Estimated by a model fitted to DFT

With surrogate r2SCAN+rVV10, we obtain for a film of fcc Pt(111) on cubic CsCl(100) (remark: this method failed a lab check: work of separation) a work of separation of 0.69 J/m^2.

Calculations on a film of body-centered tetragonal In(101) on tetragonal RbAgO(101) with surrogate r2SCAN+rVV10 (remark: this method failed a lab check: work of separation) yield a work of separation of 0.53 J/m^2.

Calculations on a film of fcc Cu(100) on cubic TiC(100) with surrogate r2SCAN+rVV10 yield a work of separation of 2.44 J/m^2.

With surrogate r2SCAN+rVV10, we obtain for a film of cubic AuZn(111) on cubic Co$_2$MnSi(111) a work of separation of 3.31 J/m^2.

Calculations on a film of WC-type MoP(10$\bar{1}$1) on orthorhombic Rh$_2$S$_3$(010) with surrogate r2SCAN+rVV10 (remark: this method failed a lab check: work of separation) yield a work of separation of 2.3 J/m^2.

With surrogate r2SCAN+rVV10, we obtain for a film of rhombohedral Bi$_4$Te$_3$(10$\bar{1}$4) on rhombohedral TlBiTe$_2$(0001) a work of separation of 0.4 J/m^2.

Calculations on a film of hexagonal NbN(10$\bar{1}$0) on hexagonal WC(11$\bar{2}$0) with surrogate r2SCAN+rVV10 yield a work of separation of 3.3 J/m^2.

With surrogate r2SCAN+rVV10, we obtain for a film of cubic ZnS(110) on rhombohedral RbErO$_2$(10$\bar{1}$4) a work of separation of 0.7 J/m^2.

With surrogate r2SCAN+rVV10, we obtain for P4/mmm PdHg(111) on C2/m SrBi2O4(100) (remark: this method failed a lab check: work of separation) a work of separation of 0.69 J/m^2.

With surrogate r2SCAN+rVV10, we obtain for a film of hexagonal TiB$_2$(0001) on rhombohedral Ba$_2$BiSbO$_6$(0001) (remark: this method failed a lab check: work of separation) a work of separation of 2.24 J/m^2.

With surrogate r2SCAN+rVV10, we obtain for a film of C15 LuIr$_2$(111) on fluorite CaF$_2$(111) (remark: this method failed a lab check: work of separation) a work of separation of 0.86 J/m^2.

With surrogate r2SCAN+rVV10, we obtain for a Rh(001) coating on TaN-terminated Ta$_2$N($\bar{1}$2$\bar{1}$1) (remark: this method has passed no lab check, and failed one on pairs that react) a work of separation of 5.67 J/m^2.

With surrogate r2SCAN+rVV10, we obtain for a film of cubic NiMnSb(110) on bcc Ta(100) a work of separation of 3.46 J/m^2.

With surrogate r2SCAN+rVV10, we obtain for a film of monoclinic PbTi$_3$O$_7$(100) on rock-salt NdN(100) a work of separation of 1.21 J/m^2.

With surrogate r2SCAN+rVV10, we obtain for a film of cubic CsPbCl$_3$(100) on cubic GaP(110) a work of separation of 0.49 J/m^2.

With surrogate r2SCAN+rVV10, we obtain for a film of trigonal Ta$_2$C(0001) on tetragonal MgSiAs$_2$(110) (remark: this method failed a lab check: work of separation) a work of separation of 2.99 J/m^2.